Source of all values: a machine-learned model estimating the named method's output, not calculations or measurements. Some random noise has been added.

This section concerns an overlayer of In(101) on aluminium diboride-type MgB2(10-11) with 3.0 atoms/nm² of H at the buried interface (remark: not checked against measurements), whose work of separation in estimated r2SCAN is about 0.9 J/m².
The interfacial segregation energy (energy at the preferred interface site, taking the semiconductor interior as zero) that estimated r2SCAN assigns to TiPdGe on SiGe(001) with an extra B atom between lattice sites at the interface (remark: an idealized interface) is -2.9 eV.
Result for Si3N4 (P63/m) with one C atom in an interstitial position sitting right next to a single Li interstitial, estimated HSE06 level, pair stabilization energy (energy saved by combining two neutral defects into a neutral complex): 2.8 eV.
Q: What is the estimated r2SCAN interfacial segregation energy for the P-on-Si substitution located at the Si(001)/EuSi2 boundary (remark: an idealized interface)? A: about -2.06 eV.
The estimated r2SCAN prediction for the bulk-to-interface transfer energy (dopant energy at the best interface site minus that in the semiconductor) of an interstitial Pt atom at the interface of HfGa2 on Ge(001) (remark: an idealized interface) is about -3.23 eV.
For the H_Sb substitutional defect directly beside the Ta_i defect in zinc-blende GaSb, estimated HSE06 gives the binding energy (energy released when two neutral defects form a neutral pair) as 1.7 eV.
The estimated r2SCAN number for the segregation energy of one Be atom in place of a host Si atom at the buried interface of amorphous Ca0.8Ge0.2O1.2-covered SiGe(001) (remark: an idealized interface; a learned potential made the glass) is about -0.7 eV.
